Surrogate-model predictions.

Compound, Symmetry, Theory, Mean electron mass [m_e]
CsScUS5, "P1, #1", ML-r2SCAN+rVV10, 15
RbNa2BS3, "Pmmn, #59", ML-r2SCAN+rVV10, 1.6
TlPaH2F8, "P-1, #2", ML-r2SCAN+rVV10, 37
Si4SnGeTe5S5, "P-1, #2", ML-r2SCAN, 0.8
C10H18Al2Cl2O12, P-3, ML-r2SCAN+rVV10, 8
Mg3Zn9B4N12, "Pccn, #56", ML-r2SCAN, 0.3
CsNaIrF6, P312, ML-r2SCAN, 31
TlIn4Al5F30, "P-1, #2", ML-r2SCAN+rVV10, 0.9
RbPrSe2, "R-3m, #166", ML-r2SCAN+rVV10, 0.5
sodium aluminium sulfate, "C2/m, #12", ML-r2SCAN, 0.6
K4MnW3N4O8, "P2_1/c, #14", ML-r2SCAN, 4
NaCa2InI8, "P2_1, #4", ML-r2SCAN+rVV10, 1.2
YInAl2O6, C2/c, ML-r2SCAN, 0.4
BaNi2Ca2F10, "I4/mmm, #139", ML-r2SCAN, 11
AlMg2VN4, Pmn21, ML-r2SCAN, 3
Ra2HfSe2S2, "I4/mmm, #139", ML-r2SCAN+rVV10, 0.3